{"formula": "SrTi2CrInGe", "sg": "P-4m2", "xc": "ML-HSE06", "predicted band-gap energy [eV]": 0.00}
{"formula": "Sb8Ge7MoTe20", "sg": "Cm, No. 8", "xc": "ML-HSE06", "predicted band-gap energy [eV]": 0.13}
{"formula": "LiSc2AgTe4", "sg": "P21", "xc": "ML-HSE06", "predicted band-gap energy [eV]": 1.12}
{"formula": "Hf3TaCr8C4N", "sg": "Cc", "xc": "ML-HSE06", "predicted band-gap energy [eV]": 0.00}